These calculated values have been blurred a little, so none is exact.

The ΔE_seg (bulk reference) obtained with approximate r²SCAN (VASP, relaxed) for sulfur replacing germanium at site 3 (surrounded by 1 Ti and 4 Ge) in atomic plane 2 of sample 1 of an amorphous Ti₀.₅₀Ge₀.₅₀ contact on germanium is about -1.67 eV.
The approximate r²SCAN (VASP, relaxed) number for the ΔE_seg (bulk reference) of In substituting for Ge in the amorphous Ti₀.₅₀(Si,Ge)0.50 contact film on Si₀.₅Ge₀.₅ (site 11 with 4 Ti, 2 Ge and 1 Si neighbors, wide sample 4) is about -0.80 eV.
According to approximate r²SCAN (VASP, unrelaxed), the ΔE_seg (bulk reference) for S_Si at the a-Ti₀.₅₀(Si,Ge)0.50/Si₀.₅Ge₀.₅ interface (wide sample 3, layer 5, site 3, nearest neighbors: 1 Ge, 3 Si) equals about -0.45 eV.
The approximate r²SCAN (VASP, relaxed, k points: 3) functional places the ΔE_seg (bulk reference) for a-Ti₀.₅₀(Si,Ge)0.50/Si₀.₅Ge₀.₅ (wide contact sample 7, dopant: Ga on Ge, plane 3, site 5, NN: 2 Ge, 2 Si) at -0.06 eV.
This section concerns phosphorus replacing silicon at site 2 (surrounded by 1 Zr and 4 Si) in atomic plane 2 of sample 2 of an amorphous Zr₀.₅₀Si₀.₅₀ contact on silicon, whose ΔE_seg (bulk reference) in approximate HSE06+SOC is about -0.5 eV.
